Machine-learning estimates (not calculations).

Formula, Space group, Functional, Result
Y2Co5In, "I4mm, No. 107", ML-DFT (r2SCAN), imaginary part of the interband dielectric function at 1.5 eV 27.9
Ag2ZnTeSe2S2, "Fmm2, No. 42", ML-DFT (r2SCAN), absolute value of the hydrostatic piezoelectric modulus d_h 5.35 pC/N